Q: What does ML-r2SCAN give for NiSn(BO3)2 (R-3)?
A: The ε(0) is 8.

Task: estimate the ML-r2SCAN result for BeTiN2 (P-4m2).
Answer: ε(0) 15

Q: What does ML-r2SCAN give for Ba4InSbO8 (Cmmm)?
A: The ε(0) is 18.

Q: What does ML-r2SCAN give for La3BiO6 (Ia-3d)?
A: The ε(0) is 26.

Q: What does ML-r²SCAN+U and HSE06 give for CaY2O4 (Pnma)?
A: The ε(0) is 23.

Task: estimate the ML-r²SCAN+rVV10 result for RbLaTiS4 (I4mm).
Answer: ε(0) 41

Q: What does ML-r2SCAN give for AgCdRhF6 (P-31c)?
A: The ε(0) is 6.0.

Task: estimate the ML-r²SCAN and r²SCAN+rVV10 result for K3In2AlTe6 (I4/mcm).
Answer: ε(0) 10